Machine-learning estimates, not calculations

| formula | space group | system | theory | remark | result |
|---|---|---|---|---|---|
| θ-Al2O3 | C2/m | nearest-neighbour pair of the F-on-O substitution and the N interstitial | ML-estimated HSE06 | shallow levels aren't counted | 0/-2 charge-state transition energy above the VBM 6.34 eV |
| h-boron nitride | P6_3/mmc | defect pair of Sr at the B position and the vanadium interstitial | ML-estimated HSE06 | shallow levels aren't counted | transition level above valence band (0/-1) 4.44 eV |
| monoclinic ZrO2 | - | Be on the Zr site next to a V_Zr vacancy | ML-HSE06 | shallow levels aren't counted | E(-4/-6) − E_VBM 2.65 eV |
| m-HfO2 | - | Fe_Hf-La_Hf complex | ML-estimated HSE06 | shallow levels aren't counted | transition level above valence band (-1/-2) 1.67 eV |
| quartz (SiO2) | P3221 | O monovacancy with Sc substituting for Si as its nearest neighbour | ML-HSE06 | shallow levels aren't counted | position of the +1/-1 level above the VBM 4.2 eV |
| beta-Ga2O3 | C2/m | nearest-neighbor pair of B at a Ga site and Al replacing a Ga atom | ML-HSE06 | shallow levels aren't counted | transition level above valence band (+1/0) 0.62 eV |
| zinc-blende SiGe | F-43m | vacancy of Ge next to interstitial Cu, an ordered alloy | ML-HSE06 | shallow levels aren't counted | position of the +1/0 level above the VBM 0.07 eV |
| alpha-GaN | - | Sb occupying one Ga site directly beside substitutional Fe on the Ga site | surrogate HSE06 | shallow levels aren't counted | +2/+1 ionization level above the VBM 1.77 eV |
| Hf0.5Zr0.5O2 in hafnia's polar orthorhombic form, with Hf and Zr in alternate (001) planes | - | Ga on the Zr site paired with substitutional Ge on the Hf sublattice | ML-predicted HSE06 | shallow levels aren't counted | -1/-3 level relative to the VBM 4.35 eV |
| bixbyite In2O3 | - | 1NN complex of the In vacancy with a single Ta atom replacing In | surrogate HSE06 | shallow levels aren't counted | +3/+2 level, VBM-referenced 0.15 eV |
| wurtzite AlN | P63mc | nearest-neighbor pair of a nitrogen atom at an interstitial site and tungsten in place of one aluminum atom | ML-estimated HSE06 | shallow levels aren't counted | ε(0/-1) − E_V 4.49 eV |
| 4H-SiC | - | Se in place of one C atom next to Zn at a Si site | ML-HSE06 | shallow levels aren't counted | E(+1/0) − E_VBM 0.17 eV |